Output of a DFT surrogate (not simulated directly)

| Formula | Theory | Remark | Static k value |
|---|---|---|---|
| amorphous B91P9 oxide | ML-r2SCAN | a learned potential made the glass | 3.74 |
| amorphous Si0.88B0.09Zn0.03O0.46N0.98 | ML-r2SCAN | a learned potential made the glass | 7.08 |
| amorphous Al0.8B0.11Y0.09O0.6N0.6 | ML-r2SCAN | a learned potential made the glass | 10.1 |
| amorphous TiO2-SiO2-Nb2O5 (24 mol% SiO2 and 4.2 mol% Nb2O5, balance TiO2) | ML-r2SCAN | a learned potential made the glass | 18.4 |
| amorphous Bi2O3-Ta2O5-PbO (28.3 mol% Ta2O5 and 23 mol% PbO, balance Bi2O3) | ML-r2SCAN | a learned potential made the glass | 25.9 |
| amorphous Bi51Ge49 oxide | ML-r2SCAN | a learned potential made the glass | 17.0 |
| amorphous Zn42Ag31Ga27 oxide | ML-r2SCAN | a learned potential made the glass | 13.5 |
| amorphous HfO2-SiO2 (27 mol% SiO2, balance HfO2) | ML-r2SCAN | a learned potential made the glass | 13.6 |
| amorphous Zn59Ge33Sn8 oxide | ML-r2SCAN | a learned potential made the glass | 11.5 |
| amorphous Hf67Ta26Zr7 oxide | ML-r2SCAN | a learned potential made the glass | 19.5 |
| amorphous Ta2O5-TiO2-GeO2-SiO2 (25 mol% Ta2O5, 21.2 mol% GeO2 and 17.5 mol% SiO2, balance TiO2) | ML-r2SCAN | a learned potential made the glass | 14.3 |
| amorphous Ta51Si39Te10 oxide | ML-r2SCAN | a learned potential made the glass | 10.7 |
| amorphous SiO2-B2O3-CaO-Al2O3 (25.6 mol% CaO, 17.3 mol% B2O3 and 10.9 mol% Al2O3, balance SiO2) | ML-r2SCAN | a learned potential made the glass | 6.15 |
| amorphous Al2O3/Nb2O5-doped SiO2 (8.5 mol% Al2O3 and 5.1 mol% Nb2O5) | ML-r2SCAN | a learned potential made the glass | 4.71 |
| amorphous In86Sn8La6 oxide | ML-r2SCAN | a learned potential made the glass | 16.6 |
| amorphous B2O3-SiO2-ZrO2 (34.4 mol% SiO2 and 9.4 mol% ZrO2, balance B2O3) | ML-r2SCAN | a learned potential made the glass | 4.05 |
| amorphous Al2O3-SiO2-B2O3-CaO (34.8 mol% Al2O3, 10.1 mol% B2O3 and 7.2 mol% CaO, balance SiO2) | ML-r2SCAN | a learned potential made the glass | 5.99 |
| amorphous Ga2O3-ZrO2 (31.9 mol% ZrO2, balance Ga2O3) | ML-r2SCAN | a learned potential made the glass | 13.3 |
| amorphous Ta2O5-WO3 (34.7 mol% WO3, balance Ta2O5) | ML-r2SCAN | a learned potential made the glass | 17.7 |
| amorphous Si71Co19P6Mg4 oxide | ML-r2SCAN | a learned potential made the glass | 4.80 |
| amorphous ZnO-WO3-Al2O3 (41.7 mol% WO3 and 7 mol% Al2O3, balance ZnO) | ML-r2SCAN | a learned potential made the glass | 10.8 |
| amorphous Hf91Al6Mg3 oxynitride with 5% N | ML-r2SCAN | a learned potential made the glass | 19.1 |
| amorphous SnO2-MgO (36 mol% MgO, balance SnO2) | ML-r2SCAN | a learned potential made the glass | 13.5 |
| amorphous ZnO-Ga2O3-GeO2 (21.2 mol% Ga2O3 and 19.4 mol% GeO2, balance ZnO) | ML-r2SCAN | a learned potential made the glass | 11.5 |